Estimates for ideal, clean interfaces

* CrSi2-type TaGe2 (10-10) on top of tetragonal Ti4O5 (101): surrogate r2SCAN+rVV10 ideal work of separation 3.12 J m⁻²